Surrogate-model predictions

| formula | space group | system | functional | result |
|---|---|---|---|---|
| monoclinic HfO2 | P21/c | C on Hf's site next to interstitial Li | estimated HSE06 | complex binding energy with E_F at the conduction band's bottom 2.63 eV |
| 4H-SiC | - | Sc_Si with a neighbouring V_Si in charge state +1 | ML-predicted HSE06 | long-range migration barrier 6.09 eV |